Surrogate-model predictions

estimated r²SCAN+rVV10 run on LiBr (100)/RbSmS₂ (112̄0) finished: interfacial work of separation = 0.41 J m⁻²
estimated r²SCAN+rVV10 run on AgMg (110) on S-terminated 211 MAX-structured Ti₂SC (0001) (remark: this method has passed no lab check, and failed one on pairs that react) finished: interfacial work of separation = 1.83 J m⁻²
estimated r²SCAN+rVV10 run on AlGaAs₂ (001) [zincblende (100)]/ZnIn₂Se₄ (100) finished: interfacial work of separation = 0.66 J m⁻²
estimated r²SCAN+rVV10 run on YPt₃ (100)/HfGe₂ (010) finished: interfacial work of separation = 4.07 J m⁻²
estimated r²SCAN+rVV10 run on V₃B₄ (001)/Nb₂C (201) finished: interfacial work of separation = 5.68 J m⁻²
estimated r²SCAN+rVV10 run on NiMnSb (100)/NaBiO₃ (0001) (remark: this method failed a lab check: work of separation) finished: interfacial work of separation = 3.59 J m⁻²
estimated r²SCAN+rVV10 run on Al (111)/ThSe (100) finished: interfacial work of separation = 1.43 J m⁻²
estimated r²SCAN+rVV10 run on Ti (0001) on BaO-terminated cubic perovskite-structured BaSnO₃ (001) (remark: this method failed a lab check: a work of adhesion's change between two substrates) finished: interfacial work of separation = 1.58 J m⁻²
estimated r²SCAN+rVV10 run on Pm-3m LaMg(111) on R-3c Al6Ge5(10-11) (remark: this method failed a lab check: work of separation) finished: interfacial work of separation = 2.93 J m⁻²
estimated r²SCAN+rVV10 run on Cr₂AlC (0001)/NbP (101) finished: interfacial work of separation = 4.76 J m⁻²
estimated r²SCAN+rVV10 run on Ge (111)/BaB₂O₄ (112̄0) finished: interfacial work of separation = 0.91 J m⁻²
estimated r²SCAN+rVV10 run on Sr (001) on B-terminated aluminium diboride-structured MgB₂ (101̄4) (remark: this method has passed no lab check, and failed one on pairs that react) finished: interfacial work of separation = 1.67 J m⁻²
estimated r²SCAN+rVV10 run on PtSi (011)/Pt₂Si₃ (0001) finished: interfacial work of separation = 2.38 J m⁻²
estimated r²SCAN+rVV10 run on Li (110) on N-terminated antiperovskite-structured Ti₃AlN (001) (remark: this method has passed no lab check, and failed one on pairs that react) finished: interfacial work of separation = 1.62 J m⁻²
estimated r²SCAN+rVV10 run on LiC (101)/SrZn₂P₂ (101̄1) finished: interfacial work of separation = 0.85 J m⁻²
estimated r²SCAN+rVV10 run on Bi₂O₂Te (112)/Ge (100) finished: interfacial work of separation = 0.93 J m⁻²